Surrogate-model predictions

Ir(110) (Fm-3m)/Al(110) (Fm-3m) junction / ML-predicted r2SCAN+rVV10 / work of separation W_sep: 6.7 J/m2
BaSe₃(100) (P-42₁m)/CaZn₂As₂(0001) (P-3m1) junction / ML-predicted r2SCAN+rVV10 / work of separation W_sep: 0.6 J/m2
Fm-3m SrF2(111) on P-421m BaSe3(100) / ML-predicted r2SCAN+rVV10 / work of separation W_sep: 0.5 J/m2
Bi₄Ge₃O₁₂(110) (I-43d)/SrHCl(001) (P4/nmm) junction / ML-predicted r2SCAN+rVV10 / work of separation W_sep: 0.4 J/m2
Pnnm Ti2Se(100) on P21 HfZrO4(001) [ferroelectric hafnia (100)] / ML-predicted r2SCAN+rVV10 (remark: this method failed a lab check: work of separation) / work of separation W_sep: 2.4 J/m2
HoRh(111) (Pm-3m)/BeO(0001)A (P6₃mc) junction / ML-predicted r2SCAN+rVV10 (remark: this method failed a lab check: work of separation) / work of separation W_sep: 2.1 J/m2
CoPt(100) (P4/mmm)/Ti₂O(01-11) (P-3m1) junction / ML-predicted r2SCAN+rVV10 / work of separation W_sep: 4.3 J/m2
Sn(100) (I4₁/amd)/Au₂O₃(100) (Fdd2) junction / ML-predicted r2SCAN+rVV10 (remark: this method failed a lab check: work of separation) / work of separation W_sep: 3.4 J/m2
WB(001) (I4₁/amd)/Y₂BiO₂(001) (I4/mmm) junction / ML-predicted r2SCAN+rVV10 / work of separation W_sep: 3 J/m2
MoB₂(01-12) (R-3m)/YP(100) (Fm-3m) junction / ML-predicted r2SCAN+rVV10 / work of separation W_sep: 2.1 J/m2
Nb₂B₃(010) (Cmcm)/Y₂GeO₅(20-1) (C2/c) junction / ML-predicted r2SCAN+rVV10 (remark: this method failed a lab check: work of separation) / work of separation W_sep: 2.1 J/m2
P63/mmc Ru2B3(10-11) on R-3m CdCl2(0001) / ML-predicted r2SCAN+rVV10 (remark: this method failed a lab check: work of separation) / work of separation W_sep: 0.5 J/m2
Lu(0001) (P6₃/mmc)/LaB₆(111) (Pm-3m) junction / ML-predicted r2SCAN+rVV10 / work of separation W_sep: 2.7 J/m2
NbN(100) (Fm-3m)/Ca₃BiN(100) (Pm-3m) junction / ML-predicted r2SCAN+rVV10 (remark: this method failed a lab check: work of separation) / work of separation W_sep: 1.1 J/m2
F-43m InP(110) on Imma MgB7(010) / ML-predicted r2SCAN+rVV10 / work of separation W_sep: 2.7 J/m2
Co(100) (Fm-3m)/Ti₅Si₃(10-10) (P6₃/mcm) junction / ML-predicted r2SCAN+rVV10 / work of separation W_sep: 5.2 J/m2
I41/a BaMoO4(001) on Fd-3m Co3O4(100) / ML-predicted r2SCAN+rVV10 / work of separation W_sep: 1.5 J/m2
S-terminated Ti₂SC(0001)/Ag(001) interface / ML-predicted r2SCAN+rVV10 (remark: this method has passed no lab check, and failed one on pairs that react) / work of separation W_sep: 1.6 J/m2
V-terminated SrVO₃(001)/Pb(111) interface / ML-predicted r2SCAN+rVV10 (remark: this method has passed no lab check, and failed one on pairs that react) / work of separation W_sep: 0.7 J/m2
GaN(11−20)/Ni(111) interface / ML-predicted r2SCAN+rVV10 (remark: this method failed its lab check) / work of separation W_sep: 2.4 J/m2
Pd₄Se(100) (P-42₁c)/ScAl₃(110) (Pm-3m) junction / ML-predicted r2SCAN+rVV10 / work of separation W_sep: 4.4 J/m2
R-3m RbHoSe2(10-14) on F-43m SiC(110) / ML-predicted r2SCAN+rVV10 / work of separation W_sep: 1.3 J/m2
MoC(10-10) (P-6m2)/LaCd(111) (Pm-3m) junction / ML-predicted r2SCAN+rVV10 / work of separation W_sep: 3 J/m2
WSi₂(101)/Ba(110) interface / ML-predicted r2SCAN+rVV10 (remark: this method has passed no lab check, and failed one on pairs that react) / work of separation W_sep: 2.1 J/m2